Machine-learning estimates (not first-principles results).

With ML-r2SCAN, we obtain for Sr3ZnB5O10(PO4) (Pmn21, no. 31) a static εr of 8.